Estimates, from a fitted model

# ML-estimated volume per atom [Å³]
Cr4P5Si4O22 is 11.90
Cr2Te2SeO10 is 13.62
monoclinic Na4RuO4 (P2_1/c) is 13.48
Al2.8Co2SiPt0.2 is 13.15
CsNi3P3H2S12 is 20.9
CsK2FeP2O8 is 15.46
VBiBa2O6 is 17.38
Sr3MnNiO6 is 12.98
SmAs5O14 is 13.34
Sr3Tl2Te2S4 is 29.1
V2H9C3N3O7 is 9.95
rhombohedral Sr2Ti7Pt14 (R-3m) is 16.46
NaBeH6N3 is 9.24
MgH10I2O10 is 10.49
Sr2TmTaHgO7 is 14.19
Cr9Fe10Ge10 is 12.71
Nd2Zn9Rh6Ge2 is 15.97
NaSm2RuO6 is 12.64
Cs2HfCoSnTe6 is 35.7
Ni4PrSi is 14.22
NaZr2PdCl11 is 26.7
TbInTe2 is 32.2
Na4ZnBi2 is 31.7
monoclinic SrBiF5 (C2/c) is 14.61